Estimates from a network trained on simulations for possibly hypothetical materials (not simulated directly).

Compound; Method; Remark; Predicted Tauc gap [eV]
non-crystalline Al2O3/Ta2O5-doped TeO2 (12.7 mol% Al2O3 and 2.9 mol% Ta2O5); ML-r2SCAN with HSE06's shift; "a learned potential made the glass; this method failed a lab check"; 3.74
amorphous Nb59Te41 oxide; ML-r2SCAN with HSE06's shift; "a learned potential made the glass; this method failed a lab check"; 3.73
amorphous Hf41Si32Fe27 oxide; ML-r2SCAN with HSE06's shift; "a learned potential made the glass; this method failed a lab check"; 4.58
non-crystalline Si0.53La0.34Y0.13O1.07N0.46; ML-r2SCAN with HSE06's shift; "a learned potential made the glass; this method failed a lab check"; 4.44